Machine-learning estimates for possibly hypothetical materials:

ML-DFT (r2SCAN) run on Li4O(OH)2 (114) surface (I4/mmm) finished: valence band maximum below the vacuum level = 4.43 eV
ML-DFT (r2SCAN) run on Sn (Im-3m), dilute Sc solute finished: heat of solution with respect to the pure elemental solute = -0.73 eV
ML-DFT (r2SCAN) run on amorphous SiO2/HfO2 interface with 3.6×10¹⁴ cations per cm² (50% Lu, 50% La) added as an oxide layer (remark: a learned potential made the glass; this method failed a lab check; the HfO2 is largely crystalline) finished: ΔVT = -0.449 V
ML-DFT (r2SCAN) run on TlAuSeO4 (I-4) finished: conduction-band effective mass = 1.21 m0
ML-HSE06 with spin–orbit coupling run on In0.0625Al0.25Ga0.6875N/In0.25Al0.5Ga0.25N on ZnO(0001) (remark: this method failed a lab check) finished: band offset VBM(In0.0625Al0.25Ga0.6875N) − VBM(In0.25Al0.5Ga0.25N) = -0.02 eV
ML-r2SCAN+rVV10 run on monolayer MoTe2 on HfTe2 finished: unrelaxed W_sep = 0.27 J m⁻²
ML-r2SCAN+rVV10 with HSE06 band edges run on PdCoO2 (01-12)/BAsO4 (100) stack (remark: this method failed a lab check) finished: n-type Schottky barrier height = 1.37 eV
ML-DFT (r2SCAN) run on MgAgAu2Zn (P21/m) finished: electrical resistivity at 300 K = 7.9 μΩ·cm